Surrogate-model predictions

At the ML-HSE06 level, the Se_O-W_Hf pair in baddeleyite-type HfO2 shows a fixed-charge binding energy (q = +2) of 0.57 eV.
According to ML-predicted HSE06, the Si-on-N substitution and Fe occupying one Ga site on neighbouring sites in wurtzite GaN (P63mc) has a binding energy of the +1 complex of 0.84 eV.
According to ML-HSE06, the nearest-neighbour pair of Cl on the Te sublattice and Y on the Cd sublattice in zinc-blende CdTe has a binding energy (Fermi level at mid-gap) of -0.14 eV.
At the estimated HSE06 level, the first-neighbour pair formed by Ag on the In sublattice and one O atom in an interstitial position in c-In2O3 shows a binding energy (positive if they attract) (between neutral defects) of 1.51 eV.
According to surrogate HSE06, the first-neighbour pair formed by one Be atom in place of a host Ga atom and the Ag_Ga substitutional defect in β-Ga2O3 (remark: shallow levels aren't counted) has a transition level for -2/-3 relative to the VBM of 2.53 eV.
At the ML-predicted HSE06 level, Fe on B's site next to S on N's site in cubic BN shows a binding energy (positive if they attract) (Fe_B(-1) + S_N(+1) → Fe_B–S_N(0)) of 1.28 eV.
According to ML-r2SCAN, diffusing Ni interstitials, q = +1 in bulk 2H-MoS2 has a rate-limiting migration barrier of 0.75 eV.
According to surrogate HSE06, As on O's site next to Mg on In's site in InGaZnO4 (P2/m) (an ordered alloy) (remark: shallow levels aren't counted) has a +4/+2 thermodynamic level (from VBM) of 1.27 eV.
At the ML-estimated r2SCAN level, the C_Ru-V_Ru pair in Ru (P63/mmc) (hcp) shows a diffusion barrier of 1.58 eV.
At the estimated r2SCAN level, Cu-site B with an adjacent Cu vacancy in fcc Cu shows a migration barrier of 0.87 eV.
According to surrogate HSE06, the Ag_Si-Ca_Si pair in 3C-SiC (F-43m) has a binding energy (positive if they attract) (Ag_Si(0) + Ca_Si(+1) → Ag_Si–Ca_Si(+1)) of 0.57 eV.
According to ML-estimated HSE06, a complex of phosphorus substituting for germanium and a potassium interstitial in diamond-cubic Ge (Fd-3m) has a pair binding energy for a Fermi level at mid-gap of -0.29 eV.
According to ML-estimated HSE06, a complex of Si substituting for N and a Fe atom at an interstitial site in β-Si3N4 has a binding energy of the pair in charge state -1 of 0.88 eV.
At the ML-HSE06 level, the Li_i-Na_i complex in zinc-blende GaP shows a binding energy, neutral complex from neutral partners of -0.08 eV.
According to ML-HSE06, Cd replacing an Y atom paired with Ge replacing an Y atom in bixbyite Y2O3 (remark: shallow levels aren't counted) has a ε(0/-2) above the valence band maximum of 3.92 eV.
At the ML-predicted HSE06 level, the Sc_Zn-V_S pair in zinc-blende ZnS (F-43m) shows a stabilization energy of the pair in Sc_Zn(+1) + v_S(-1) → Sc_Zn–v_S(0) of 1.34 eV.
According to ML-predicted HSE06, the Co interstitial and an interstitial O atom side by side in hexagonal La2O3 (remark: shallow levels aren't counted) has an energy of the -2/-3 transition above the valence band top of 4.89 eV.
At the estimated HSE06 level, Ag on Si's site next to Mg on Si's site in diamond cubic Si shows a Fermi-level-dependent binding energy at the conduction band's bottom of 1.01 eV.
At the ML-predicted HSE06 level, a complex of a single Ti atom replacing Zn and one Cu atom in place of a host Zn atom at nearest-neighbour separation in wurtzite ZnO (P63mc) shows a defect-pair binding energy for Cu_Zn(0) + Ti_Zn(+2) → Cu_Zn–Ti_Zn(+2) of 0.16 eV.
According to surrogate HSE06, B on Si's site next to interstitial Cr in α-quartz SiO2 (P3221) (remark: shallow levels aren't counted) has a 0/-1 level, VBM-referenced of 6.2 eV.
According to ML-HSE06, Ti on Ga's site next to a vacancy of In in CuAu-I ordered InGaAs2 (P-4m2) (an ordered alloy) has a fixed-charge binding energy (q = 0) of 0.45 eV.
According to ML-HSE06, interstitial Al beside a La atom occupying an Al site in w-AlN (remark: shallow levels aren't counted) has a position of the +3/+1 level above the VBM of 3.67 eV.
At the ML-predicted HSE06 level, fluorine substituting for arsenic next to substitutional tin on the gallium sublattice in zinc-blende GaAs shows a binding energy (Fermi level at the valence band's top) of -0.6 eV.
At the ML-estimated HSE06 level, the Hf_B-Te_As pair in zinc-blende BAs shows a stabilization energy of the pair in Hf_B(+1) + Te_As(+1) + e⁻ → Hf_B–Te_As(+1) of -0.37 eV.